All results below come from a machine-learned surrogate that estimates what the named method would give; none is a calculation or measurement. Some random noise has been added.

The table lists the ML-estimated HSE06 neutral-pair binding energy (positive when the pair is more stable than its separate neutral parts) for LaAlO3 with an interstitial Cl atom sitting right next to one B atom in place of a host Al atom as about 2.3 eV.
Within ML-estimated HSE06, the defect-defect binding energy for a complex of an extra F atom between lattice sites and an extra O atom between lattice sites at nearest-neighbour separation in C (Fd-3m) (remark: all defects neutral) comes to about 3.73 eV.
In this work, the interface segregation energy (lowest-energy interface site minus semiconductor bulk site) for the Bi_Si substitutional defect at the Si(111) face beneath a layer of PdGe (MnP type) (remark: an idealized interface) at the ML-estimated r2SCAN level is about -1.6 eV.
Going by ML-estimated HSE06, the binding energy (drop in energy from two distant neutral defects to one neutral pair) for a pair of adjacent defects in wurtzite BeO comprising a vacancy on the O sublattice and substitutional Mg on the Be site should be 0.0 eV.
The value we adopt for the ML-estimated r2SCAN segregation energy (minimum dopant energy over interface sites minus its energy within the semiconductor) of the C_i defect at the plane of contact between Ta2C (relaxed from COD 8101059) and Ge(111) (remark: an idealized interface) is -2.6 eV.
Within the ML-estimated HSE06 approximation, the neutral binding energy (referenced to the two isolated neutral defects, positive if pairing is favoured) for the 1NN complex of a single Ni interstitial with an interstitial Li atom in SiC (F-43m) takes the value about 1.4 eV.
Based on ML-estimated HSE06, the neutral-state binding energy for the As_S substitutional defect immediately neighbouring the vanadium interstitial in MoS2 (P63/mmc) is estimated at 1.8 eV.
The value we adopt for the ML-estimated r2SCAN work of adhesion (energy per area to part the interface into relaxed surfaces, leaving the impurity where the energy is lower) of an interface holding H impurities at 1.0e15 cm⁻² between Ni(111) and Ta-ended ε-TaN-type TaN(0001) (remark: not checked against measurements) is 3.05 J/m2.
Next is an overlayer of Nb(110) on YB-ended aluminium diboride-type YB2(11-21) with 0.83 ML of F at the buried interface (remark: this method has passed no lab check, and failed one on pairs that react), where ML-estimated r2SCAN+rVV10 puts the relaxed separation energy per unit area at about 1.6 J/m².
Next is the Na interstitial and Se substituting for Si in adjacent positions in the SiGe (F-43m) lattice, where ML-estimated HSE06 puts the binding energy (neutral pair relative to its separate neutral parts, positive if bound) at about 0.5 eV.
ML-estimated r2SCAN work of separation for Re(0001) bonded to wurtzite-type ZnO(10-10) with a sheet density of 1.4e15 O atoms per cm² in between (remark: not checked against measurements): about 0.36 J/m².
The predicted overall binding energy for a vacant site bordered by one Bi and three Sb in substitutional positions in silicon (remark: all defects neutral), using ML-estimated HSE06, is 6.8 eV.
For reference, the ML-estimated HSE06 complex binding energy (sum of the two neutral formation energies minus that of the neutral pair) for a defect pair in SiGe (F-43m) with Pt on the Ge sublattice next to the Ru_Si substitutional defect is 0.04 eV.
ML-estimated r2SCAN puts the solute segregation energy (energy with the dopant at its preferred interface site less that with it in the semiconductor) for the ZrSi2 (C49)/Ge(001) interface with the Ag interstitial (remark: an idealized interface) at about -1.9 eV.
Property: interface segregation energy (referenced to the dopant inside the semiconductor, negative if the best interface site attracts it); system: one Te atom in place of a host Si atom in the interfacial region of Cr/Si(111) (remark: an idealized interface); ML-estimated r2SCAN value: about -1.7 eV.
The ML-estimated HSE06 result for the trap binding energy (last interstitial only, all species neutral, positive if trapped) of one Cl atom in an interstitial position trapped by a cluster of four Si substituted next to a vacancy in Ge is about 2.6 eV.
ML-estimated r2SCAN predicts the relaxed work of separation for Ni(001) in contact with RuO2(100) (rutile structure) across an interface containing Mn impurities at 9.0e14 cm⁻² (remark: not checked against measurements) to be about 2.63 J/m².
As for a layer of Cu(111) on a substrate of LiF(110) (rock salt structure) with an amount of B equivalent to 1/2 ML sandwiched between them (remark: this method failed a lab check: a work of adhesion's change between two substrates), the relaxed work of separation (impurity left on the energetically preferred surface) with ML-estimated r2SCAN+rVV10 comes out at 0.4 J/m².
